{"compound": "MoS2 monolayer on a Cr (110) electrode", "method": "ML-r²SCAN+rVV10 with HSE06 band edges", "remark": "this method failed a lab check", "Φ_Bn [eV]": 0.85}